Rough figures, taken from calculations and perturbed at random

Formula, Space group, Case, Method, Remark, Result
monoclinic HfO2, -, nearest-neighbor pair of a fluorine interstitial and yttrium at a hafnium site, approximate HSE06, Y_Hf–F_i(0) can rearrange into a lower defect; the host may rearrange around Y_Hf–F_i(0); Y_Hf–F_i can rearrange into a lower defect; the host may rearrange around F_i(0); F_i can rearrange into a lower defect, "binding energy, neutral complex from neutral partners 0.87 eV"
wurtzite GaN, -, interstitial N and a single H interstitial side by side, approximate HSE06, -, association energy for H_i(+1) + N_i(+1) → H_i–N_i(+2) -0.31 eV
HfZrO4, Pc, "nearest-neighbour configuration of the La-on-Zr substitution and the Ti-on-Hf substitution, an ordered alloy", approximate HSE06, -, binding energy (positive if they attract) (La_Zr(-1) + Ti_Hf(0) → La_Zr–Ti_Hf(-1)) -0.06 eV
wurtzite AlN, -, Ca substituting for Al beside a Be_Al substitution, approximate HSE06, -, binding energy in the neutral charge state 0.84 eV
ZrSiO4, I41/amd, P on Si's site next to P on Si's site, approximate HSE06, some electrons of P_Si–P_Si(-4) may be the host's own; P_Si–P_Si(-4) may not be converged; some electrons of P_Si(-3) may be the host's own, pair binding energy at total charge -4 0.18 eV
β-Ga2O3, C2/m, 1NN complex of an extra H atom between lattice sites with the Mg_Ga substitutional defect, approximate HSE06, -, complex binding energy with E_F at the conduction band's bottom 0.62 eV
4H-SiC, -, N_C-P_C pair, approximate HSE06, -, binding energy (positive if they attract) (N_C(+1) + P_C(+1) + e⁻ → N_C–P_C(+1)) 0.22 eV
theta-Al2O3, -, Hf_Al-V_Al pair, approximate HSE06, -, reaction energy gain for Hf_Al(+1) + v_Al(-2) → Hf_Al–v_Al(-1) 1.36 eV
wurtzite ZnO, -, F_O-Na_Zn pair, approximate HSE06, a level of Na_Zn may be missing, fixed-charge binding energy for F_O(+1) + Na_Zn(-1) → F_O–Na_Zn(0) 1.28 eV
monoclinic ZrO2, P21/c, interstitial O as a nearest neighbour of Ti occupying one Zr site, approximate HSE06, the host may rearrange around Ti_Zr–O_i(-3), binding energy for Ti_Zr(-1) + O_i(-2) → Ti_Zr–O_i(-3) 0.1 eV
hexagonal La2O3, -, N_O substitution next to Zr on the La site, approximate HSE06, -, binding energy (positive if they attract) (N_O(-1) + Zr_La(+1) → N_O–Zr_La(0)) 0.61 eV
silicon, -, Ge_Si-In_Si pair, approximate HSE06, Ge_Si–In_Si(0) may not be converged, binding energy (positive if they attract) (between neutral defects) 0.24 eV